Predictions of a model fitted to DFT for known or invented materials

compound; space group; system; theory; remark; result
TiO2; Pbcn; Al substituting for Ti; ML-HSE06 hybrid DFT; further charges may be stable; transition level above valence band (0/-1) 0.69 eV
Ge/a-Y0.9Si0.1O1.33N0.15 interface; -; -; ML-r²SCAN with hybrid band edges; "a learned potential made the glass; this method failed a lab check"; electron barrier 2.40 eV
Pt3Sn(111)/monolayer ZrSe2; -; -; ML-r²SCAN+rVV10 with HSE06 band edges; this method failed a lab check; electron barrier 0.33 eV
zircon TbVO4; -; for T = 300 K; ML-r2SCAN meta-GGA; -; isotopically pure lattice thermal conductivity 8.7 W/(m K)
Mg30ZnCrO32; P4/mmm; -; ML-r²SCAN+U; -; shear modulus 124 GPa
ordered AgGe0.5Si0.5Te0.5Se1.5; C2/c; -; ML-r²SCANh; -; electronic permittivity 8.8
amorphous Ga10Si8As26Se56 (at.%); -; -; ML-r²SCAN+D3; a learned potential made the glass; predicted gap without tail states 1.76 eV
LiPd(10-11) deposited on BaCu2Se2(100); -; -; ML-r²SCAN+rVV10 with HSE06 band edges; this method failed a lab check; electron barrier 0.72 eV
C9H10N3O9Ge; P2_1; -; ML-r²SCAN+rVV10; -; shear modulus 10.7 GPa
amorphous Si0.78B0.18Sr0.04O1.38N0.32; -; -; ML-r²SCAN with HSE06's shift; "a learned potential made the glass; this method failed a lab check"; predicted Tauc gap 5.80 eV
Fe4Co4H; I4/mmm; -; ML-r2SCAN meta-GGA; -; formation energy -0.01 eV/atom
interface between ZrMo2 and AlGaN2(000-1); -; -; ML-r²SCAN with HSE06 band edges; this method failed a lab check; electron barrier 1.07 eV